Learned estimates of DFT results for known or invented materials

We ran ML-DFT-r2SCAN on MgFeCo2Ir2Ga2 (space group Cc, #9) and found that its ε″ (interband, 1.5 eV) is 24.7.
We ran ML-DFT-r2SCAN on LaMgSb3 (space group Pbcm, #57) and found that its largest principal plasma frequency is 5.10 eV.
When Ba2BiSn8 (space group P-1, #2) is calculated with ML-DFT-r2SCAN, the resistivity–mean free path product (ρλ) is 28.2 ×10⁻¹⁶ Ω m².
We ran ML-DFT-r2SCAN on Sc7NbSiP7Rh16 (space group R-3m, #166) and found that its Re εr at 633 nm wavelength is 5.8.
When Cu2Ni2Pt6Au (space group C2/m, #12) is calculated with ML-DFT-r2SCAN, the resistivity–mean free path product (ρλ) is 11.8 ×10⁻¹⁶ Ω m².
We ran ML-DD-r2SCANH with spin-orbit coupling on Au2O(SeO3)2 (space group Pba2, #32) and found that its DD-r2SCANH minimum direct gap minus fundamental gap is 0.068 eV.
When glassy Si0.5Ge0.27Sr0.23O1.77 is calculated with ML-r2SCAN+rVV10 (remark: a learned potential made the glass), the mean nearest-neighbour bond distance is 1.984 Å.
When TlAgCr2O8 (space group P-3m1, #164) is calculated with ML-r2SCAN shifted to the HSE06 gap, the ideal PCE at 0.5 μm absorber thickness (direct transitions only) is 6.6 %.
When Eu3GeNi2O8 (space group Fmmm, #69) is calculated with ML-DFT-r2SCAN, the ε″ (interband, 1.5 eV) is 1.11.
When Li4As2O7 (space group P-1, #2) is calculated with ML-r2SCAN shifted to the HSE06 gap, the real part of the complex refractive index at 589 nm is 1.63.
We ran ML-r2SCAN+rVV10 shifted to the HSE06 gap on Sr8BiSb3Se2 (space group C2, #5) and found that its birefringence in the long-wavelength limit is 0.077.
We ran ML-DFT-r2SCAN on Mn2CdGeS4 (space group I-42m, #121) and found that its in-plane electron effective mass m*ab is 0.86 m_0.
When YSc2Ga4 (space group Immm, #71) is calculated with ML-DFT-r2SCAN, the root-mean-square Fermi velocity is 3.92 ×10⁵ m/s.
We ran ML-r2SCAN+rVV10 and r2SCAN on MgCuAl2Te2Se2 (space group C2, #5) and found that its max. piezo charge constant d (shear mode) is 3.5 pC/N.
When NaErO2 (space group R-3m) is calculated with ML-DFT-r2SCAN, the θD (from mean phonon frequency) is 538 K.
We ran ML-r2SCAN and HSE06 on Bi3GaO6 (space group Cmc2_1, #36) and found that its intensity of the strongest IR band is 1341 km/mol.
When ZrNb3O8 (space group P-4m2, #115) is calculated with ML-DFT-r2SCAN, the θD (from mean phonon frequency) is 699 K.
When the Ba2NF (0001) (R-3m)/LaOF (101) (P4/nmm) interface is calculated with ML-r2SCAN+rVV10, the interfacial dipole shift is -0.20 eV.
When TiIrAs (space group F-43m, #216) is calculated with ML-DFT-r2SCAN, the average ħω_LO is 33.7 meV.
When ZrTiAuN (space group Cmcm, #63) is calculated with ML-DFT-r2SCAN, the total magnetic moment per atom is 0.000 μB/atom.
We ran ML-r2SCAN + spin-orbit coupling on C10H12S14Y2 (space group P222_1, #17) and found that its conduction band spin splitting parameter αc is 0.0815 eV Å.
We ran ML-DFT-r2SCAN on Fe3Re3N2 (space group P321) and found that its cohesive energy is 5.87 eV/atom.
When Ca2Cu5Al5 (space group Pnnm) is calculated with ML-DFT-r2SCAN, the longitudinal speed of sound is 6.14 km/s.
We ran ML-DFT-r2SCAN on Ti6Ta7 (space group R-3m, #166) and found that its reflectance (λ = 550 nm) is 58.9 %.